Surrogate-model predictions

compound  case  functional  energy gain upon Sn_Ge(0) + Cr_i(+1) → Sn_Ge–Cr_i(+1) [eV]
alpha-Ge  Sn_Ge substitutional defect with an interstitial Cr atom as its nearest neighbour  surrogate HSE06  0.08